Machine-learning estimates, not calculations

LiPb(10-11)/CaCN2(01-12) junction | surrogate r2SCAN+rVV10 (remark: this method failed a lab check: work of separation) | interfacial work of separation: 0.87 J m-2
Rh2P(111)/CaMg2Sb2(0001) junction | surrogate r2SCAN+rVV10 (remark: this method failed a lab check: work of separation) | interfacial work of separation: 1.59 J m-2
ZnGeAs2(110)/CdF2(110) junction | surrogate r2SCAN+rVV10 | interfacial work of separation: 1.16 J m-2
Cu3Al(001)/TiSb2(101) junction | surrogate r2SCAN+rVV10 | interfacial work of separation: 1.96 J m-2
MgS(100)/BaGeF6(01-12) junction | surrogate r2SCAN+rVV10 | interfacial work of separation: 0.48 J m-2
DyCl3(001)/CuGaS2(110) junction | surrogate r2SCAN+rVV10 | interfacial work of separation: 0.24 J m-2
VTc(100)/AlSb(100) junction | surrogate r2SCAN+rVV10 (remark: this method failed a lab check: work of separation) | interfacial work of separation: 3.38 J m-2
Pd(100)/CdTe(110) junction | surrogate r2SCAN+rVV10 (remark: this method failed a lab check: work of separation) | interfacial work of separation: 1.92 J m-2
TbAs(100)/Mo3B2(100) junction | surrogate r2SCAN+rVV10 | interfacial work of separation: 2.52 J m-2
CaTi2O4(021)/FeNi3(110) junction | surrogate r2SCAN+rVV10 | interfacial work of separation: 3.6 J m-2
Cu3Au(111) on BaO(001) (rock salt structure) | surrogate r2SCAN+rVV10 (remark: this method failed a lab check: a work of adhesion's change between two substrates) | interfacial work of separation: 0.84 J m-2
Ca(111)–quartz-type GeO2(0001) interface | surrogate r2SCAN+rVV10 (remark: this method failed a lab check: a work of adhesion's change between two substrates) | interfacial work of separation: 1.67 J m-2
Pnma TiB(001) on P63/mmc WB2(10-12) | surrogate r2SCAN+rVV10 | interfacial work of separation: 3.95 J m-2
Hf(0001)–BaO-terminated BaZrO3(001) interface | surrogate r2SCAN+rVV10 (remark: this method failed a lab check: a work of adhesion's change between two substrates) | interfacial work of separation: 1.23 J m-2
Pb2ZrTiO6(100) [perovskite (110)]/SrHfO3(001) junction | surrogate r2SCAN+rVV10 | interfacial work of separation: 2.67 J m-2
Pn-3m Ag2O(110) on Fm-3m CaTe(100) | surrogate r2SCAN+rVV10 | interfacial work of separation: 1.24 J m-2